Properties predicted by machine learning for possibly hypothetical materials:

When Ho6TlInPb3S14 in P-62c is calculated with ML-optB86b-vdW, the heat of formation is -1.5 eV per atom.